Predictions of a model fitted to DFT for possibly hypothetical materials (not calculations):

At the ML-r²SCAN level, the (21$\bar{3}$1) facet of Ga$_{3}$Si$_{2}$Ge$_{2}$N$_{3}$ (R3m) shows a VBM depth below vacuum of 4.9 eV. According to ML-r²SCAN with HSE06 band edges, diamond (100) contacted by TaPt$_{3}$ (remark: this method failed a lab check) has an E$_{c}$ − E$_{F}$ at the interface of 4.3 eV.